Neural-network predictions for possibly hypothetical materials:

HgAl4Te3 (P2/c) was studied in ML-r2SCAN+rVV10 (remark: without LO-TO splitting), where its highest optical phonon frequency at Γ equals 364 1/cm.